These calculated values have been blurred a little, so none is exact

Formula; Symmetry; Case; Method; Migration barrier (in all three dimensions) [eV]
Al2O3; R-3c; gallium migration by the vacancy mechanism, corundum, on Al's site, paired with a vacancy of Al, charge -3; approximate r2SCAN; 2.66